Machine-learning estimates, not calculations

## 4H-SiC (space group P63mc), Sc on Si's site next to interstitial H
ML-HSE06 results
binding energy of the complex formed via Sc_Si(-1) + H_i(-1) → Sc_Si–H_i(-2): -0.02 eV

## HfO2 (space group Pca21), N migration by the vacancy mechanism, polar orthorhombic, on O's site, paired with a vacancy of O, charge +1
surrogate r2SCAN results
migration enthalpy: 1.32 eV